Surrogate-model predictions

crystal  space group  case  functional  remark  result
C-type Sc2O3  -  H_i defect next to one As atom in place of a host O atom  surrogate HSE06  shallow levels aren't counted  +4/+2 transition level relative to the CBM (downward) 3.95 eV
C  Fd-3m  potassium atom at an interstitial site next to interstitial lithium  surrogate HSE06  -  binding energy of the pair in charge state +1 1.03 eV